- interface of GaAs with Hg0.1875Zn0.375Mg0.4375S (substrate: Cd0.625Mg0.375S(110)): ML-HSE06+SOC (remark: this method failed a lab check) conduction band offset (Hg0.1875Zn0.375Mg0.4375S relative to GaAs) 0.08 eV
- interface of In0.625Al0.25Ga0.125As with GaP0.6875Sb0.3125 (substrate: In0.375Al0.625As(001)): ML-HSE06+SOC (remark: this method failed a lab check) conduction band offset (GaP0.6875Sb0.3125 relative to In0.625Al0.25Ga0.125As) 0.43 eV
- interface of In0.5Al0.375Ga0.125As with In0.5625Al0.4375As (substrate: InP(001)): ML-HSE06+SOC (remark: this method failed a lab check) conduction band offset (In0.5625Al0.4375As relative to In0.5Al0.375Ga0.125As) 0.07 eV
- interface of Si0.125Ge0.875 with In0.5625Al0.4375As (substrate: InP(001)): ML-HSE06+SOC (remark: this method failed a lab check) conduction band offset (In0.5625Al0.4375As relative to Si0.125Ge0.875) 0.23 eV